ML estimates for materials that may not exist:

We ran ML-r2SCAN+rVV10 on monoclinic RhSbS₄ [C2/m] (at 300 kelvin) and found that its kL (no isotope scattering) is 28.1 W/mK. We ran ML-r²SCAN on orthorhombic Ge(SO₄)₂ [Pnma] and found that its average LTC at 300 K excluding isotope scattering, from r2SCAN Boltzmann transport calculations is 2.52 W/mK. When monoclinic RuSn₂S₄ [C2/m] (at 300 kelvin) is calculated with ML-r2SCAN+rVV10, the kL (no isotope scattering) is 3.8 W/mK. We ran ML-r2SCAN+U on triclinic Ca₂SnTaO₆ [P1] (at 300 kelvin) and found that its kL (no isotope scattering) is 3.7 W/mK. When rhombohedral P₂Te₃ [R3̄m] (temperature: 300) is calculated with ML-r2SCAN+D4, the average LTC at 300 K excluding isotope scattering, from r2SCAN Boltzmann transport calculations is 1.64 W/mK. When K3MoO(SH)S3 [Pmn21] (at 300 K) is calculated with ML-r²SCAN, the kL (no isotope scattering) is 0.69 W/mK. When tetragonal Cs₂SnBrF₅ [I4mm] (temperature: 300) is calculated with ML-r²SCAN, the average LTC at 300 K excluding isotope scattering, from r2SCAN Boltzmann transport calculations is 0.55 W/mK. When cubic ZnBi₂S₄ [Fd3̄m] is calculated with ML-r2SCAN+rVV10, the average LTC at 300 K excluding isotope scattering, from r2SCAN Boltzmann transport calculations is 2.47 W/mK. We ran ML-r²SCAN on K2BaSi5PdS20 [P-1] (at 300 K) and found that its kL (no isotope scattering) is 0.60 W/mK. When LiHg2InTe4 [I-4] (temperature: 300) is calculated with ML-r²SCAN, the average LTC at 300 K excluding isotope scattering, from r2SCAN Boltzmann transport calculations is 0.76 W/mK. We ran ML-r²SCAN on monoclinic Y₆ZnGe₂S₁₄ [P2₁] (temperature: 300) and found that its average LTC at 300 K excluding isotope scattering, from r2SCAN Boltzmann transport calculations is 1.18 W/mK. We ran ML-r²SCAN on tetragonal LiPd₂PS₄ [I4̄2m] and found that its average LTC at 300 K excluding isotope scattering, from r2SCAN Boltzmann transport calculations is 5.0 W/mK.